Approximate values from a learned model (not calculations)

1. Na₄Sr₃Sb₅P₅ (I4/m, no. 87): ML-r2SCAN+rVV10 DOS at the Fermi level (SOC included) 0.18 per eV per atom